Surrogate-model predictions

MoO2(101) [P4_2/mnm] deposited on Ho2O2Se(01-11) [P-3m1]
functional: ML-r²SCAN+rVV10
remark: this method failed a lab check: work of separation
work of separation per unit area: 1.4 J m⁻²

HfW2(100) [Fd-3m] deposited on IrO2(100) [P4_2/mnm]
functional: ML-r²SCAN+rVV10
work of separation per unit area: 6.06 J m⁻²

Ce(111)/WC-terminated W2C(110) stack
functional: ML-r²SCAN+rVV10
remark: this method has passed no lab check, and failed one on pairs that react
interface separation energy: 4.27 J m⁻²

Ca(111)/VC(110) stack
functional: ML-r²SCAN+rVV10
remark: this method has passed no lab check, and failed one on pairs that react
interface separation energy: 3.17 J m⁻²

Nb(110) on LaGaO3(120) (orthorhombic perovskite structure)
functional: ML-r²SCAN+rVV10
remark: this method failed a lab check: a work of adhesion's change between two substrates
interface separation energy: 2.35 J m⁻²

Fm-3m NiSi2(111) on Pnma YCuS2(001)
functional: ML-r²SCAN+rVV10
remark: this method failed a lab check: work of separation
work of separation per unit area: 0.73 J m⁻²

Pm-3m TbMg(100) on Fm-3m LaBi(100)
functional: ML-r²SCAN+rVV10
work of separation per unit area: 1.44 J m⁻²

Ta5B6(010) [Cmmm] deposited on ScTaO4(010) [P2/c]
functional: ML-r²SCAN+rVV10
remark: this method failed a lab check: work of separation
work of separation per unit area: 1.16 J m⁻²

Ta4N5(001) [I4/m] deposited on ScPt(110) [Pm-3m]
functional: ML-r²SCAN+rVV10
work of separation per unit area: 2.3 J m⁻²

Pnma IrSi(101) on P63/mmc Ru(10-11)
functional: ML-r²SCAN+rVV10
work of separation per unit area: 4.76 J m⁻²

ScNi2(110) [Fd-3m] deposited on W(110) [Im-3m]
functional: ML-r²SCAN+rVV10
work of separation per unit area: 4.68 J m⁻²

RbCaF3(110) [Pm-3m] deposited on SiSe2(010) [Ibam]
functional: ML-r²SCAN+rVV10
work of separation per unit area: 0.26 J m⁻²

TaAs(103) [I4_1md] deposited on Ir3Si4(100) [Pnma]
functional: ML-r²SCAN+rVV10
work of separation per unit area: 2.02 J m⁻²

I4/mcm Hf2Si(101) on Fm-3m LaMg3(100)
functional: ML-r²SCAN+rVV10
work of separation per unit area: 2.36 J m⁻²

C(100) [Fd-3m] deposited on BaAgP(10-10) [P6_3/mmc]
functional: ML-r²SCAN+rVV10
work of separation per unit area: 1.18 J m⁻²

SrBi2O4(100) [C2/m] deposited on Ag2O3(010) [Fdd2]
functional: ML-r²SCAN+rVV10
work of separation per unit area: 1.01 J m⁻²